Surrogate-model predictions

| crystal | theory | remark | W<sub>sep</sub> [J/m2] |
|---|---|---|---|
| Nb(100) [Im-3m]/Si(100) [Fd-3m] interface | ML-estimated r²SCAN+rVV10 | this method failed a lab check: work of separation | 4.3 |
| BaSi<sub>2</sub>O<sub>5</sub>(100) [Pnma]/TlSbTe<sub>2</sub>(0001) [R-3m] interface | ML-estimated r²SCAN+rVV10 | - | 0.63 |
| Pnnm NiSb2(101) on P63/mmc Ti2AlC(0001) | ML-estimated r²SCAN+rVV10 | - | 3.22 |
| Sr<sub>2</sub>NI(0001) [R-3m]/La<sub>2</sub>O<sub>3</sub>(01-11) [P-3m1] interface | ML-estimated r²SCAN+rVV10 | - | 0.38 |